Machine-learning estimates, not calculations

- MgO (magnesium oxide), N-on-O substitution next to a C-on-O substitution: ML-predicted DFT-HSE06 (remark: shallow levels aren't counted) (+3/+5) defect level above the top of the valence band 1.01 eV